# Output of a DFT surrogate (not first-principles results)

| Formula | Space group | System | Method | Remark | Result |
|---|---|---|---|---|---|
| Si3Ni13 | Amm2, No. 38 | - | ML-r2SCAN | - | shear modulus μ 86 GPa |
| C2/m Y2Si2O7(010) on I4/mmm Ba2SnO4(001) | - | - | ML-r²SCAN+rVV10 with HSE06 band edges | - | hole barrier from Y2Si2O7 into Ba2SnO4 -0.57 eV |
| Ba6Hf2Sc3VO17 | Ibam, No. 72 | - | ML-GW (G0W0@HSE06) | - | estimated band gap 3.83 eV |
| 2L-CdTeS3 | - | - | ML-r²SCAN+rVV10 | this method failed a lab check | W_sep 0.421 J m-2 |
| Zn2LuO2N | Cmc21, No. 36 | - | ML-r2SCAN | without LO-TO splitting | highest optical phonon frequency at Γ 674 cm⁻¹ |
| CaHCl(001) on top of Cu2ZnSnS4(001), coincidence cell 2 | - | - | ML-r²SCAN+rVV10 | this method failed a lab check | ideal work of separation 0.43 J m-2 |
| rhombohedral CuAlO2(11-20) with a TiAl(110) overlayer | - | - | ML-r²SCAN+rVV10 with HSE06 band edges | this method failed a lab check | n-SBH 1.59 eV |
| Fe0.45Zn0.39Co0.16 metallic glass | - | - | ML-r2SCAN | a learned potential made the glass; the modulus is about 15% above a fully relaxed glass's | modulus of elasticity in tension 113 GPa |
| SrMoO3(110) with a Ni(111) overlayer | - | - | ML-r²SCAN+rVV10 | this method failed a lab check | ideal work of separation 2.06 J m-2 |
| MgBeSe2 | Pmn21 | (111) surface | ML-r²SCAN+rVV10 | - | surface energy σ 0.61 J m-2 |
| RbK2Mn2F7 | I4/mmm | - | ML-r²SCAN+U | without LO-TO splitting | highest optical phonon frequency at Γ 422 cm⁻¹ |
| Ta7AlSi16 | P3121, No. 152 | - | ML-PBEsol | - | estimated band gap 0.00 eV |
| MgIrZn2 | I4/mmm, No. 139 | Zn/Ir site exchange, charge: 0 | ML-r2SCAN | - | formation energy of a pair of neighbouring anti-site defects 0.99 eV |
| Sr3PdPt2Zn2Ti | Amm2, No. 38 | - | ML-r2SCAN | - | estimated band gap 0.00 eV |
| TaSi2/CdTe(001) | - | - | ML-r2SCAN | - | interfacial energy σ 1.65 J m-2 |
| RbKSiO3 | C2/m, No. 12 | - | ML-r2SCAN | - | effective mass of a hole (m*h) 10.1 m_0 |
| Cs14CaTc7N23 | P-1 | - | ML-r2SCAN | - | effective mass of electrons 5.9 m_0 |
| GaSn2Bi (1 1 0) | I-42d, No. 122 | - | ML-r²SCAN+rVV10 | - | surface energy σ 0.58 J m-2 |
| a-S0.69As0.26Ge0.05 | - | - | ML-HSE06 | a learned potential made the glass | estimated gap without tail states 2.87 eV |
| amorphous Fe66B15Si12P7 | - | - | ML-r2SCAN | a learned potential made the glass; the modulus is about 15% above a fully relaxed glass's | modulus of elasticity in tension 172 GPa |
| LaRh electrode on a-HfSiO4 | - | - | ML-r2SCAN | a learned potential made the glass | unrelaxed work of separation 1.98 J m-2 |
| Li6InN3 | P63/m | - | ML-r2SCAN | - | shear modulus μ 51 GPa |
| Sr3In2RuO9 | R3m, No. 160 | - | ML-HSE06 | - | high-frequency dielectric constant ε∞ 5.36 |
| BaLaMgTaO6 (1 0 -1) | Pc, No. 7 | - | ML-r2SCAN | - | surface energy σ 1.32 J m-2 |
| Y3Au3Bi4 | P3m1 | Bi and Au on each other's sites, charge: 0 | ML-r2SCAN | - | formation energy of a pair of neighbouring anti-site defects 2.77 eV |
| Te8As2Pd11 | C2/m | - | ML-r2SCAN | - | electrical resistivity at 300 K 75 micro-ohm cm |
| HfPd5Bi2 | I4/mmm, No. 139 | - | ML-r2SCAN | - | E_f -0.49 eV per atom |
| Sr2Ni6InGe | C2/m, No. 12 | - | ML-r2SCAN | - | E_f -0.19 eV per atom |
| SrCu4Si3 (2 1 1) | P4/mmm, No. 123 | - | ML-r2SCAN | - | workfunction 3.72 eV |
| Rb9In4As7 | P-1, No. 2 | temperature: 300 | ML-r2SCAN | - | lattice contribution to the thermal conductivity at room temperature (directional average, single isotope per element, r2SCAN + BTE) 0.33 W/m·K |
| CaNiO2 | R-3m | at 300 K | ML-r²SCAN+U | - | lattice thermal conductivity κ_pure of isotopically pure material 14.2 W/m·K |
| SiO2/HfO2 (amorphous, oxide dipole layer with Lu/P = 50/50) | - | - | ML-r2SCAN | a learned potential made the glass; this method failed a lab check; the HfO2 is largely crystalline | change in threshold voltage -0.267 V |